formula & functional & remark & formation energy relative to the pure elements [eV per atom] \\
\hline
amorphous Ge16Te37S47 & ML-r2SCAN+rVV10 & a learned potential made the glass & -0.08 \\
a-Sr$_{0.87}$Mg$_{0.13}$O$_{0.264}$N$_{0.491}$ & ML-r2SCAN+rVV10 & a learned potential made the glass & -1.43 \\
a-Si$_{0.78}$Al$_{0.22}$O$_{0.945}$N$_{0.63}$ & ML-r2SCAN+rVV10 & a learned potential made the glass & -2.15 \\
a-In$_{58}$Zn$_{21}$Sb$_{12}$Te$_9$ & ML-r2SCAN+rVV10 & a learned potential made the glass & 0.03 \\
Fe$_{66}$Zr$_{20}$Ti$_{14}$ metallic glass & ML-r²SCAN & a learned potential made the glass & 0.04 \\
amorphous 45.8SnO$_2$·21.5Al$_2$O$_3$·17.4Ga$_2$O$_3$·15.3ZnO & ML-r2SCAN+rVV10 & a learned potential made the glass & -2.22 \\
a-Si$_{0.63}$Zr$_{0.24}$B$_{0.13}$O$_{1.505}$N$_{0.287}$ & ML-r2SCAN+rVV10 & a learned potential made the glass & -2.71 \\
amorphous Na61B32W7 oxide & ML-r2SCAN+rVV10 & a learned potential made the glass & -2.30 \\
amorphous 60.2TiO$_2$·10.8Al$_2$O$_3$·9.6Ta$_2$O$_5$·19.3TeO$_2$ & ML-r2SCAN+rVV10 & a learned potential made the glass & -2.89 \\
amorphous P47Hf41Ga12 oxynitride with 40% N & ML-r2SCAN+rVV10 & a learned potential made the glass & -2.22 \\
amorphous Ba46Al28Hf22Zr4 oxide & ML-r2SCAN+rVV10 & a learned potential made the glass & -3.36 \\
Ti$_{66}$Mo$_{34}$ metallic glass & ML-r²SCAN & a learned potential made the glass & 0.12 \\
amorphous Si84B16 oxynitride with 73% N & ML-r2SCAN+rVV10 & a learned potential made the glass & -1.46 \\
amorphous 56.1SiO$_2$·27.4Al$_2$O$_3$·16.6HfO$_2$ & ML-r2SCAN+rVV10 & a learned potential made the glass & -3.14 \\
a-Fe$_{61}$Bi$_{11}$Te$_{28}$ & ML-r²SCAN & a learned potential made the glass & 0.12 \\
a-Co$_{56}$H$_{44}$ (2.072 g/cc) & ML-r2SCAN+rVV10 & a learned potential made the glass & 0.22 \\
amorphous Si67Ti22B11 oxide & ML-r2SCAN+rVV10 & a learned potential made the glass & -2.98 \\
a-Ge$_9$Si$_{20}$Sb$_{11}$Te$_{60}$ & ML-r2SCAN+rVV10 & a learned potential made the glass & 0.03 \\
amorphous Zr54Nb46 oxide & ML-r2SCAN+rVV10 & a learned potential made the glass & -3.27 \\
amorphous 38.9ZrO$_2$·32.2ZnO·11.1Ga$_2$O$_3$·17.8WO$_3$ & ML-r2SCAN+rVV10 & a learned potential made the glass & -2.58 \\
amorphous 63.3ZrO$_2$·15.8La$_2$O$_3$·10.8Lu$_2$O$_3$·10.1BaO & ML-r2SCAN+rVV10 & a learned potential made the glass & -3.70 \\
a-B$_{22}$C$_8$N$_{22}$H$_{48}$ (2.122 g/cc) & ML-r2SCAN+rVV10 & a learned potential made the glass & -0.36 \\
a-Si$_{34}$C$_{25}$N$_{10}$H$_{31}$ (2.372 g/cc) & ML-r2SCAN+rVV10 & a learned potential made the glass & -0.16 \\
a-Sb$_4$P$_{15}$Te$_{53}$S$_{28}$ & ML-r2SCAN+rVV10 & a learned potential made the glass & 0.04 \\